Estimated by a model fitted to DFT

Task: estimate the ML-r²SCAN+rVV10 result for rhombohedral Sb₂Te₂Se(0001) on a rhombohedral Ge₄As₂Te₇(0001) substrate.
Answer: work of separation W_sep 0.33 J/m²

Q: What does ML-r²SCAN+rVV10 give for Pm-3m HfRu(110) on Fmmm Rb2P3(001) (remark: this method failed a lab check: work of separation)?
A: The work of separation W_sep is 0.52 J/m².

Task: estimate the ML-r²SCAN+rVV10 result for monoclinic Ca₃WO₆(101̄) on a rhombohedral GaBO₃(101̄1) substrate.
Answer: work of separation W_sep 1.4 J/m²

Q: What does ML-r²SCAN+rVV10 give for cubic Ag(100) on an orthorhombic BaPdS₂(010) substrate (remark: this method failed a lab check: work of separation)?
A: The work of separation W_sep is 0.86 J/m².

Task: estimate the ML-r²SCAN+rVV10 result for tetragonal Ga₂AsP(100) [zincblende (110)] on a tetragonal LaCuOS(001) substrate.
Answer: work of separation W_sep 1.01 J/m²

Task: estimate the ML-r²SCAN+rVV10 result for Fm-3m LiF(100) on I-42m Cu2HgGeS4(001).
Answer: work of separation W_sep 0.28 J/m²

Task: estimate the ML-r²SCAN+rVV10 result for the CuAu(101)/BaO-terminated BaZrO₃(001) interface (remark: this method failed a lab check: a work of adhesion's change between two substrates).
Answer: work of separation W_sep 0.78 J/m²

Q: What does ML-r²SCAN+rVV10 give for orthorhombic CoGe₂(111) on an orthorhombic CuTe(001) substrate?
A: The work of separation W_sep is 0.47 J/m².

Task: estimate the ML-r²SCAN+rVV10 result for orthorhombic ScAlN₂(010) [wurtzite (10-10)] on a trigonal La₂O₃(0001) substrate.
Answer: work of separation W_sep 1.65 J/m²

Task: estimate the ML-r²SCAN+rVV10 result for cubic Ag(110) on an orthorhombic YF₃(010) substrate (remark: this method failed a lab check: work of separation).
Answer: work of separation W_sep 0.42 J/m²

Q: What does ML-r²SCAN+rVV10 give for hexagonal Sm(0001) on a cubic ZrMo₂(110) substrate?
A: The work of separation W_sep is 3.36 J/m².

Q: What does ML-r²SCAN+rVV10 give for cubic LaRu₂(110) on a hexagonal MoP(0001) substrate?
A: The work of separation W_sep is 4.47 J/m².

Q: What does ML-r²SCAN+rVV10 give for monoclinic ZrTe₃(001) on an orthorhombic SrHfO₃(001) substrate (remark: this method failed a lab check: work of separation)?
A: The work of separation W_sep is 0.45 J/m².

Task: estimate the ML-r²SCAN+rVV10 result for P4/nmm LaSF(101) on I-42d CdSnP2(110).
Answer: work of separation W_sep 0.87 J/m²

Q: What does ML-r²SCAN+rVV10 give for Pm-3m NiAl(110) on R-3m Ba3V2O8(01-12) (remark: this method failed a lab check: work of separation)?
A: The work of separation W_sep is 0.69 J/m².

Q: What does ML-r²SCAN+rVV10 give for cubic PtP₂(110) on an orthorhombic Bi₂Al₄O₉(010) substrate?
A: The work of separation W_sep is 0.76 J/m².

Q: What does ML-r²SCAN+rVV10 give for cubic Nb₃Ge(100) on a cubic LaPd₃(100) substrate?
A: The work of separation W_sep is 4.41 J/m².

Q: What does ML-r²SCAN+rVV10 give for monoclinic TaS₃(102̄) on a tetragonal TaP(001) substrate?
A: The work of separation W_sep is 2.95 J/m².

Q: What does ML-r²SCAN+rVV10 give for cubic Rb₂O(111) on a cubic K₂Se(111) substrate?
A: The work of separation W_sep is 0.27 J/m².

Q: What does ML-r²SCAN+rVV10 give for orthorhombic MoP₂(111) on a hexagonal Pt₂Si₃(0001) substrate?
A: The work of separation W_sep is 2.29 J/m².

Task: estimate the ML-r²SCAN+rVV10 result for hexagonal AlB₂(0001) on a cubic Au(110) substrate.
Answer: work of separation W_sep 2.91 J/m²

Q: What does ML-r²SCAN+rVV10 give for orthorhombic Cr₃C(010) on an orthorhombic NiGe(001) substrate?
A: The work of separation W_sep is 4.22 J/m².

Q: What does ML-r²SCAN+rVV10 give for Pm-3m PrCd(111) on Fddd RuGa2(001) (remark: this method failed a lab check: work of separation)?
A: The work of separation W_sep is 2.56 J/m².

Q: What does ML-r²SCAN+rVV10 give for the CoAl(110)/NbN(110) interface (remark: this method has passed no lab check, and failed one on pairs that react)?
A: The work of separation W_sep is 3.35 J/m².